compound, space group, method, lateral contraction ratio ν
AuNbPd, Cmcm, ML-r²SCAN, 0.355
Y₃Ag₆Ge₈Au₁₆, Pm, ML-r²SCAN, 0.396
InBa₅P₂, I4/mcm, ML-r²SCAN, 0.268
AlZnAg₂, P4/mmm, ML-r²SCAN, 0.366
AgZr₅Y₆, Cmmm, ML-r²SCAN, 0.294
N₁₃H₂₁NaO₄, Cc, ML-r²SCAN+rVV10, 0.330
YSc5Ag4, P4/mmm, ML-r²SCAN, 0.301
ZnFe₃Se, R-3m, ML-r²SCAN, 0.310
arsenopyrite-type RuSbS, -, ML-r²SCAN, 0.223
SrCaZn6In4Cu, P-1, ML-r²SCAN, 0.302
CuIr2S4, Fd-3m, ML-r²SCAN+rVV10, 0.341
SrZn₂Ge₂Ir₂Pd, Cmmm, ML-r²SCAN, 0.307
Cs₇AsTe₂, P6₃/mmc, ML-r²SCAN+rVV10, 0.296
Na₂Sb₈O₂₁, C2/m, ML-r²SCAN, 0.288
BaAl6Ga2SeO12, C2, ML-r²SCAN, 0.293
Zn₄Pd₅Ta, P4/mmm, ML-r²SCAN, 0.330
LaIr₆Ti₂, Fm-3m, ML-r²SCAN, 0.284
U₂LiRb₃Se₆, C2/m, ML-r²SCAN+rVV10, 0.261
Ni₄Ca₃Ge₁₃, Pm-3n, ML-r²SCAN, 0.299
Ga₂Ti₆C, P4/mmm, ML-r²SCAN, 0.253
Cu₂SrF₈, C2/m, ML-r²SCAN, 0.355
In₄Au₃Ni, Pm, ML-r²SCAN, 0.371
Au₃Rh₆In₂₂Sc₃Li₁₀, P4mm, ML-r²SCAN, 0.294
Ga₇CuSr₂, P-4m2, ML-r²SCAN, 0.282
Cd2MoS5, Pna21, ML-r²SCAN, 0.319
RbGa2TiSbO8, P42/m, ML-r²SCAN, 0.310
MnRu₃O₇, Cmc2₁, ML-r²SCAN+U, 0.319
Sn₃Sb₄O₁₂, I-43d, ML-r²SCAN, 0.196
C26H36N4O6, P-1, ML-r²SCAN+rVV10, 0.309
Hf₂Nd₃O₁₀, C2/m, ML-r²SCAN+U, 0.336
Ga₃Se₄, Fd-3m, ML-r²SCAN, 0.378
Zn₁₂Ni₅Y₂, R-3m, ML-r²SCAN, 0.312